Compound; Functional; Remark; Work of separation [J m-2]
Ir(111) on Ta2B(101) (CuAl2 structure); ML-r2SCAN+rVV10; this method failed a lab check; 5.55
Cr(110) in contact with Hf-ended HfB2(0001); ML-r2SCAN+rVV10; this method failed a lab check; 4.56